Properties predicted by machine learning for possibly hypothetical materials (not simulated directly)

Within ML-r²SCAN+rVV10, BaCaCuTe3 in Amm2 is found to have a rms Fermi velocity of 3.16 ×10⁵ m/s.
Within ML-r²SCAN, a neutral Al monovacancy in TeCr2LaAl2 in P4mm (Al-rich growth conditions) is found to have a change of net moment of 0.10 μB.
Within ML-r²SCAN, Cu2AgPt9 in C2/m is found to have an interband ε2 (0.5 eV) of 162.
In3Ir2Ca in Cmcm was studied in ML-r²SCAN, where its daylight through a 10 nm film equals 41.4 %.
Within ML-r²SCAN+rVV10 and r²SCAN, SnAg3Al3Te4Se4 in P-1 is found to have a strongest infrared line of 352 cm-1.
Within ML-r²SCAN, Pt4Pd2Sc in Pnma is found to have a reflectance (550 nm) of 61.7 %.
NbBiBa2O6 in Fm-3m was studied in ML-r²SCAN shifted to the HSE06 gap, where its direct absorption at 589 nm equals 0.0 per μm.
Within ML-r²SCAN, Ba5In2P in P-3m1 is found to have a states at Fermi level of 0.61 per eV per atom.
SeBr3 in C2/m was studied in ML-r²SCAN+rVV10, where its estimated least direct gap with spin-orbit coupling equals 1.72 eV.
Pd3Ag8Co8 in I4/mmm was studied in ML-r²SCAN, where its cohesive energy equals 3.73 eV/atom.
ScLa5As4 in P4/mmm was studied in ML-r²SCAN, where its density equals 5.95 g/cm³.
CaSe2O6F2 in Imm2 was studied in ML-r²SCAN, where its r2SCAN gap without the coupling equals 4.29 eV.
Within ML-r²SCAN+rVV10, Hf2GaTe4 in C2/m (remark: probably metallic, and in good metals electrons carry most of the heat) is found to have a minimum lattice thermal conductivity of 0.371 W/(m K).
Within ML-r²SCAN, Si2W5Mo in Pbam is found to have a resistivity times mean free path along worst axis of 16.0 ×10⁻¹⁶ Ω m².
Within ML-r²SCAN+rVV10, Sb2O3 in C2/m is found to have an estimated least direct gap slope with log volume of 1.84 eV.
Within ML-r²SCAN, Pd4YSi2 in P42/mnm is found to have an absorption of a small sphere in water (700 to 1350 nm) of 4.71 μm²/μm³.
K2PtSe2 in Cmc21 was studied in ML-r²SCAN, where its estimated least direct gap with spin-orbit coupling equals 1.67 eV.
WNb8 in Fmmm was studied in ML-r²SCAN, where its sunlight absorbed by an opaque piece equals 30.6 %.
Sr6GdMnB6O18 in P-1 was studied in ML-r²SCAN+U and HSE06, where its refractive index equals 1.77.
Within ML-r²SCAN, Lu2Ni19P14Au7 in R-3m is found to have an interband ε2 (0.75 eV) of 39.4.
Within ML-r²SCAN+rVV10 and r²SCAN, Cd36Mg2Se31S7 in P-3 is found to have a hole polaron mass of 1.38 m_e.
the Ta2GaC(0001) (P63/mmc)/TiSe2(0001) (P-3m1) interface was studied in ML-r²SCAN+rVV10, where its shortest distance across equals 2.54 Å.
Pd3Cu2In3 in Immm was studied in ML-r²SCAN, where its rms Fermi velocity equals 9.2 ×10⁵ m/s.
Sn2Rh5Mo in I4/mmm was studied in ML-r²SCAN, where its interband ε2 (2 eV) equals 37.8.
cadmium indium sulfide (CdIn2S4) in I-4 was studied in ML-r²SCAN+rVV10 shifted to the HSE06 gap, where its refractive index at 589 nm (across c) equals 2.50.
Ru3Nb2C2 in C2/m was studied in ML-r²SCAN, where its resistivity times mean free path equals 13.1 ×10⁻¹⁶ Ω m².
a film of Nb(110) on ZnWO4(010) was studied in ML-r²SCAN+rVV10, where its spacing equals 1.50 Å.
RuIn2O5 in Pnna was studied in ML-r²SCAN, where its largest atomic moment equals 1.01 μB.
Mo4Bi3BaBrO22 in P3m1 was studied in ML-r²SCAN+rVV10, where its bulk over shear modulus equals 1.78.
AlIn3 in P4/mmm was studied in ML-r²SCAN, where its absorption of a small sphere in water (400 to 700 nm) equals 2.73 μm²/μm³.
Cu3RbSe2 in C2/m was studied in ML-r²SCAN, where its hole Frohlich coupling equals 1.71.
InSr3N in Pm-3m was studied in ML-r²SCAN+rVV10, where its wavelength (dip in reflectance) equals 525 nm.